Neural-network predictions for known or invented materials:

Calculations on Fd-3m LuRh2(110) on R-3m Bi4Se3(0001) with ML-r²SCAN+rVV10 (remark: this method failed a lab check) yield an interface separation energy of 2.3 J m-2. Calculations on P63/mmc Mg(0001) on Pnma Cr3C(010) with ML-r²SCAN+rVV10 (remark: this method failed a lab check) yield an interface separation energy of 3.1 J m-2. Calculations on rhombohedral Er(01-12) covered by TiSi(110) with ML-r²SCAN+rVV10 (remark: this method failed a lab check) yield an interface separation energy of 2.8 J m-2. With ML-r²SCAN+rVV10, we obtain for YNi₂(100) covered by Dy(10-10) (remark: this method failed a lab check) an interface separation energy of 3.0 J m-2. With ML-r²SCAN+rVV10, we obtain for SrF₂(110) covered by AgGaSe₂(110) (remark: this method failed a lab check) an interface separation energy of 0.5 J m-2. Calculations on TiO₂(100) [P4₂/mnm] covered by Ta₃N₅(001) with ML-r²SCAN+rVV10 (remark: this method failed a lab check) yield an interface separation energy of 0.9 J m-2. With ML-r²SCAN+rVV10, we obtain for CaF₂(110) covered by hexagonal CdS(10-10) (remark: this method failed a lab check) an interface separation energy of 0.4 J m-2. Calculations on Ia-3d Y3Al5O12(110) on Pnma GeSe(100) with ML-r²SCAN+rVV10 (remark: this method failed a lab check) yield an interface separation energy of 1.1 J m-2. With ML-r²SCAN+rVV10, we obtain for SnO₂(110) covered by YPtSb(110) (remark: this method failed a lab check) an interface separation energy of 1.8 J m-2. With ML-r²SCAN+rVV10, we obtain for KLaO₂(10-14) covered by Hf₂Ge(101) (remark: this method failed a lab check) an interface separation energy of 1.4 J m-2. Calculations on TaC(100) covered by Fe(110) with ML-r²SCAN+rVV10 (remark: this method failed a lab check) yield an interface separation energy of 3.4 J m-2. Calculations on ScPt₃(111) covered by CuS₂(100) with ML-r²SCAN+rVV10 (remark: this method failed a lab check) yield an interface separation energy of 2.2 J m-2.